## Ca3Ga on amorphous SiO2
ML-DFT (r2SCAN) results
remark: a learned potential made the glass
rigid work of separation: 2.88 J/m2

## amorphous Sb21Ge10Te69
ML-r²SCAN+rVV10 results
remark: a learned potential made the glass
formation energy relative to the pure elements: 0.04 eV atom⁻¹

## Al2Mg (11-20) surface in P6/mmm, hexagonal
ML-DFT (r2SCAN) results
electron work function: 3.96 eV

## Pt with N in solid solution (450 K)
ML-DFT (r2SCAN) results
Gibbs energy of GB segregation: -0.43 eV

## AlPSe3 in Pnma
an ML model of an optimally tuned hybrid with spin-orbit coupling results
predicted energy gap: 1.64 eV

## CuBSeTe in Cc, Se on B's site
ML-hybrid DFT (HSE06) results
remark: further charges may be stable
(1-/0) acceptor level above the valence band: 0.55 eV

## TiZn3/BP(001) contact
ML-r²SCAN with HSE06 band edges results
remark: this method failed a lab check
n-type SBH: 0.94 eV

## ordered Ge0.5Si0.5As in R3m, rhombohedral
ML-DFT (r2SCAN) results
K0: 26.5 GPa

## amorphous Ge21Si9Te70
ML-hybrid DFT (HSE06) results
remark: a learned potential made the glass
predicted band gap excluding tail states: 1.33 eV

## CoGa2Se5 in Cmcm, orthorhombic
ML-r²SCAN+rVV10 results
ΔEf: -0.41 eV atom⁻¹

## Cu2CdSnSe4 in I-42m, tetragonal, Cd–Cu antisite pair, charge: 0
ML-r²SCAN+rVV10 results
close anti-site pair energy: 0.21 eV

## Pd3P on O-terminated diamond(001)
ML-r²SCAN with HSE06 band edges results
remark: this method failed a lab check
n-type SBH: 2.83 eV